Machine-learning estimates, not calculations

compound  theory  remark  result
Fm-3m Al(110) on Pm-3n Nb3Sn(110)  surrogate r2SCAN+rVV10  -  separation work 4.39 J m-2
V(110)–Nb₂C(011̄2) interface  surrogate r2SCAN+rVV10  this method has passed no lab check, and failed one on pairs that react  ideal work of separation (W_sep) 4.29 J m-2
Pmmn TaNi₃(001) on P6₃/mmc Ti₂GaN(0001)  surrogate r2SCAN+rVV10  -  separation work 5.28 J m-2
Cmc2₁ Ge₂ON₂(100) on Immm RbO(011)  surrogate r2SCAN+rVV10  -  separation work 1.13 J m-2
Pm3̄m FeCo(110) on I4/mmm TiAl₃(001)  surrogate r2SCAN+rVV10  -  separation work 4.33 J m-2
Im-3m Fe(111) on P-421c Pd4S(110)  surrogate r2SCAN+rVV10  -  separation work 3.56 J m-2
I4₁md NbAs(001) on R3̄ CrGeTe₃(0001)  surrogate r2SCAN+rVV10  this method failed a lab check: work of separation  separation work 1.99 J m-2
P63/mmc Hf(0001) on Fm-3m Rh(110)  surrogate r2SCAN+rVV10  -  separation work 6.28 J m-2
Ni(001) on ZrSi(111) (FeB structure)  surrogate r2SCAN+rVV10  this method has passed no lab check, and failed one on pairs that react  ideal work of separation (W_sep) 4.13 J m-2
I4̄2d AgAlS₂(101) on P4̄2m AgIn₅Se₈(001)  surrogate r2SCAN+rVV10  -  separation work 0.47 J m-2
Pm3̄n W(110) on Pm3̄m LuMg(110)  surrogate r2SCAN+rVV10  -  separation work 3.73 J m-2
Pnma Co2Si(100) on Pm-3m SrHg(110)  surrogate r2SCAN+rVV10  -  separation work 2.51 J m-2